Values estimated by a neural network for possibly hypothetical materials.

[ML-r²SCAN+rVV10] Cl5La5O13ThW2 (P-1): hole mass = 3.7 m0